Machine-learning estimates, not calculations

ML-predicted HSE06 gives In on the Y site adjacent to an interstitial Co atom (In_Y–Co_i) in cubic yttrium sesquioxide (remark: shallow levels aren't counted) a transition level above valence band (0/-1) of 4.89 eV.

ML-predicted HSE06 predicts that As on the Zr site adjacent to Re on the Zr site (AsZr–ReZr) in monoclinic zirconium(IV) oxide (remark: shallow levels aren't counted) has a transition level above valence band (+2/0) of 2.99 eV.

ML-estimated HSE06 gives an interstitial Co atom adjacent to an interstitial H atom (Co_i–H_i) in monoclinic hafnium(IV) oxide (#14) (remark: shallow levels aren't counted) a transition level above valence band (+2/0) of 3.68 eV.

ML-predicted HSE06 gives F on the Ge site adjacent to Sb on the Si site (FGe–SbSi) in zinc-blende Si0.5Ge0.5 (#216) (chemically ordered alloy) (remark: shallow levels aren't counted) a transition level below conduction band (+2/+1) of 0.69 eV.

ML-HSE06 predicts that a Si substitutional adjacent to a Zn substitutional (SiGe–ZnGe) in diamond-cubic germanium (#227) has a binding energy (positive if they attract) (Fermi level at the valence band's top) of -0.05 eV.

surrogate HSE06 predicts that Au on C's site next to O on C's site in 4H-SiC (P63mc) has a binding energy (positive if they attract) (Fermi level at mid-gap) of 1.84 eV.

ML-HSE06 predicts that an Ag substitutional adjacent to a Si self-interstitial (Ag_Si–Si_i) in diamond cubic elemental silicon (#227) (remark: shallow levels aren't counted) has a transition level above valence band (0/-1) of 1.04 eV.

ML-predicted HSE06 gives La on the Al site adjacent to Sc on the Al site (LaAl–ScAl) in wurtzite aluminium nitride (remark: shallow levels aren't counted) a transition level above valence band (+1/0) of 0.58 eV.

surrogate HSE06 predicts that In on the Ga site adjacent to Sn on the Ga site (InGa–SnGa) in wurtzite gallium mononitride has a binding energy (positive if they attract) (between neutral defects) of -0.02 eV.

estimated HSE06 gives Fe on Al's site next to Ti on Al's site in alpha-Al2O3 (R-3c) a binding energy (positive if they attract) (Fe_Al(-1) + Ti_Al(0) → Fe_Al–Ti_Al(-1)) of 0.32 eV.

ML-predicted HSE06 gives Cl on the S site adjacent to O on the S site (ClS–OS) in molybdenite (moly disulfide) (#194) a binding energy (positive if they attract) (Cl_S(+1) + O_S(0) → Cl_S–O_S(+1)) of 0.16 eV.

estimated HSE06 predicts that Ni on the In site adjacent to an interstitial K atom (Ni_In–K_i) in CuAu-I ordered In0.5Ga0.5As (chemically ordered alloy) has a binding energy (positive if they attract) (Fermi level at mid-gap) of 0.39 eV.